Properties predicted by machine learning for possibly hypothetical materials

At the ML-r²SCAN+rVV10 level, amorphous Hf0.59Al0.41O1.49N0.2 (remark: a learned potential made the glass) shows a tensile modulus of 160 GPa.
According to ML-r2SCAN meta-GGA, tetragonal Ge3La2NaNiRh3 (P-4m2, #115) has a predicted bandgap of 0.0 eV.